Neural-network predictions for possibly hypothetical materials

Calculations on a (10-1)-oriented Ba2SiTe4 surface (No. 11) (from the bulk band edges) with ML-r²SCAN+rVV10 yield an ionization energy of 4.2 eV. With ML-r²SCAN+rVV10, we obtain for a Fe (110)/Si-ended RuSi (111) stack (remark: this method failed a lab check) a W_sep of 3.9 J/m2.